Estimates from a network trained on simulations for possibly hypothetical materials:

compound & space group & case & theory & remark & result \\
\hline
Ba$_2$CeWO$_6$ & P$\bar{1}$ & - & ML-r2SCAN+U & - & shear modulus 42.0 GPa \\
P6$_3$mc BeO(11$\bar{2}$0) grown on I4$_1$/amd ZrSiO$_4$(100) & - & - & ML-r2SCAN+rVV10 & this method failed a lab check & ideal work of separation 1.11 J/m^2 \\
Sr$_6$LaPtO$_7$ (100) & Pnc2 & - & ML-r2SCAN+rVV10 & - & work function Φ 2.32 eV \\
In0.25Ga0.75As/Zn0.4375Mg0.5625S0.1875Se0.8125 on InP(001) & - & - & ML-HSE06 + spin-orbit coupling & this method failed a lab check & VBM of In$_{0.25}$Ga$_{0.75}$As relative to Zn$_{0.4375}$Mg$_{0.5625}$S$_{0.1875}$Se$_{0.8125}$ 1.47 eV \\
IrTe2 on InGaAs2(001) & - & - & ML-r2SCAN & - & interface energy E$_{int}$ 0.68 J/m^2 \\
amorphous C$_{61}$H$_{39}$ (mass density 2.332 g cm⁻³) & - & - & ML-r2SCAN+rVV10 & a learned potential made the glass & E$_{form}$ 0.26 eV/atom \\
Er$_3$Si$_5$/β-Ga$_2$O$_3$($\bar{2}$01) interface & - & - & ML-r2SCAN with HSE06 band edges & this method failed a lab check; 4f levels left out & n-type SBH -0.34 eV \\
amorphous As18Te44Ga38 & - & - & ML-HSE06 & a learned potential made the glass & estimated E$_g$ excluding tail states 1.72 eV \\
Rb$_2$ZnGeH$_6$ & P2 & - & ML-r2SCAN & without LO-TO splitting & top zone-centre optical mode 1963 cm⁻¹ \\
La4Rh3 on Si(001) & - & - & ML-r2SCAN with HSE06 band edges & this method failed a lab check & n-type SBH 0.21 eV \\
RbCo4Te3 & P4/mmm & (110) surface & ML-r2SCAN & - & work function Φ 3.48 eV \\
a-La$_{0.7}$Sc$_{0.3}$O$_{1.29}$N$_{0.14}$/4H-SiC stack & - & - & ML-r2SCAN with hybrid band edges & a learned potential made the glass; this method failed a lab check & CBO (La$_{0.7}$Sc$_{0.3}$O$_{1.29}$N$_{0.14}$ minus 4H-SiC) 0.17 eV \\
ScBiHg2O6 & R-3 & - & ML-HSE06 & - & estimated E$_{gap}$ 1.80 eV \\
ThO (100) & Fm$\bar{3}$m & - & ML-r2SCAN & - & work function Φ 2.31 eV \\
ZnZrNb$_2$O$_8$ & P2/c & - & ML-r2SCAN & - & static ε$_r$ 28.7 \\
Sc$_2$ZrPt$_2$ & P4/mbm & - & ML-r2SCAN & - & plasma energy ħω_p 3.08 eV \\
ordered Sr$_2$BeSn$_{0.5}$Si$_{1.5}$O$_7$ & Cm & - & ML-r2SCAN & - & static ε$_r$ 9.0 \\
W$_8$SiB$_{23}$ & P1 & - & ML-r2SCAN & - & plasma energy ħω_p 2.84 eV \\
ordered Sr$_3$Zn$_2$Sb$_{1.5}$P$_{2.5}$ & P2$_1$ & - & ML-r2SCAN and r2SCAN+rVV10 & - & static ε$_r$ 17.4 \\
amorphous (Ga$_2$O$_3$)$_{0.283}$(ZnO)$_{0.414}$(SnO$_2$)$_{0.207}$(In$_2$O$_3$)$_{0.097}$ & - & - & ML-r2SCAN+rVV10 & a learned potential made the glass & tensile modulus 110 GPa \\
ScAuF6 & P-1 & - & ML-r2SCAN & - & valence-band hole effective mass 8.1 m₀ \\
C in Pt at 600 K & - & - & ML-r2SCAN & - & ΔG$_{seg}$ (bulk → GB) -0.35 eV \\
Fe2PtSe9 & P21 & - & ML-r2SCAN+rVV10 & without LO-TO splitting & top zone-centre optical mode 291 cm⁻¹ \\
AlAs/In$_{0.4375}$Ga$_{0.5625}$As$_{0.8125}$P$_{0.1875}$ interface, strained to GaAs (001) & - & - & ML-HSE06 + spin-orbit coupling & this method failed a lab check & VBM of AlAs relative to In$_{0.4375}$Ga$_{0.5625}$As$_{0.8125}$P$_{0.1875}$ -0.63 eV \\
KCaBiIr$_4$O$_{13}$ & Pca2$_1$ & - & ML-r2SCAN+rVV10 & - & B$_0$ 142 GPa \\
LaGe & Pm$\bar{3}$m & pair of La_Ge and Ge_La antisite defects, charge: 0 & ML-r2SCAN & - & formation energy of a pair of neighbouring anti-site defects 3.09 eV \\
Y$_2$AuAl & R3m & - & ML-r2SCAN+rVV10 & - & plasma energy ħω_p 3.05 eV \\
amorphous Si$_{0.44}$Sc$_{0.31}$Al$_{0.25}$O$_{1.522}$N$_{0.132}$ & - & - & ML-r2SCAN & a learned potential made the glass & zero-frequency dielectric constant 9.1 \\
YSiSe$_3$ & P2$_1$/c & - & ML-r2SCAN+rVV10 & - & estimated E$_{gap}$ 2.22 eV \\
InAlAs (25% In)/HgCdS (12.5% Hg) interface, strained to InP (001) & - & - & ML-HSE06 + spin-orbit coupling & this method failed a lab check & VBM of In$_{0.25}$Al$_{0.75}$As relative to Hg$_{0.125}$Cd$_{0.875}$S 0.99 eV \\
La$_9$Sc$_7$O$_{24}$ (02$\bar{1}$) & P$\bar{1}$ & from the bulk band edges & ML-r2SCAN & - & ionization potential 5.83 eV \\
CsSr$_7$SnH$_{15}$Br$_2$ (001) & I$\bar{4}$m2 & - & ML-r2SCAN+rVV10 & - & γ$_{surf}$ 0.33 J/m^2 \\